crystal  space group  case  functional  result
Ca₂Mn₃Zn₄  P4₂/m, No. 84  -  ML-DFT-r2SCAN  density of states at the Fermi energy 0.48 per eV per atom
Ra₂MgZrS₅  Cmc2₁, No. 36  -  ML-DFT-r2SCAN  electron mass parallel to the c-axis 1.3 m₀
Sm₂Ga₆Sn₂O₁₅  P4̄3m, No. 215  -  ML-DFT-r2SCAN  electron-polaron mass m_pol 1.3 m₀
CsCaF3  Pm-3m  -  ML-DFT-r2SCAN  total intensity of the IR-active modes 1162 km/mol
Ba₂Co₂Al  Fdd2, No. 43  -  ML-DFT-r2SCAN  bulk-to-shear modulus ratio 2.5
I₃F₈  P2₁/c, No. 14  (001) face, from the bulk band edges  ML-DFT-HSE06  electron affinity χ 5.3 eV
KSbF₆  R3̄, No. 148  -  ML-r2SCAN with spin–orbit coupling  linear-in-k valence-band spin-splitting parameter 0.000 eV Å
Mg₁₆Al₁₃  Cm, No. 8  -  ML-DFT-r2SCAN  absorptive part of the interband relative permittivity at 1.25 eV 65